Estimates, from a fitted model

For each compound: ML-estimated band gap [eV]; ML-estimated Debye temperature Θ_D [K]
MnWS2Br is 1.9, 205
LiGa(GeS3)2 is 3.3, 287
Y1.8Sc0.2CdSe4 is 1.9, 210
RbLi0.96Na0.04Cl2 is 8.1, 224
In2HgSe3.8Te0.2 is 1.3, 168
AsCdTb is 0.62, 253
BaMgNd2Se5 is 2.0, 234
LiBa2Ta3O10 is 3.9, 383
K2FeSi4HO11 is 3.5, 462
Rb5Mg2H4Br5 is 4.9, 181
Zr0.06Ti0.94S3 is 1.1, 332
KEr2AgSe4 is 1.9, 209
Si0.96Ge0.04O2 is 8.3, 571
Cs2SnBr0.1Cl5.9 is 4.6, 130
Au2CO2 is 2.1, 157
Ni0.5Cu1.5O is 2.2, 247
Pb0.7Sn0.3S is 0.77, 204
Eu0.95Ba0.05O (space group Fm-3m, #225) is 1.1, 340
ErSn3SbS9 is 1.6, 238
KLaSnS4 is 2.7, 204
Se6Cl2O11 is 4.1, 222
CsGePS5 is 3.1, 201
Al0.11Ga1.89O3 is 5.1, 566
Ba3Bi2SeO9 is 2.6, 270